Estimated by a model fitted to DFT

A defect pair of a Sn-for-Hf substitution and Cr at an interstitial site (Sn(Hf)–Cr(i)) in baddeleyite-type HfO2 was studied in ML-predicted HSE06 (remark: shallow levels aren't counted), where its transition level above valence band (+2/+1) equals 2.8 eV.

B on C's site next to S on C's site in 3C-SiC (F-43m) was studied in surrogate HSE06, where its binding energy (positive if they attract) (Fermi level at the conduction band's bottom) equals 0.95 eV.